According to ML-r2SCAN+U shifted to the HSE06 gap, Ag2 Co1 Fe1 O4 (space group R3̄m, no. 166) has a refractive index at long wavelengths of 2.58.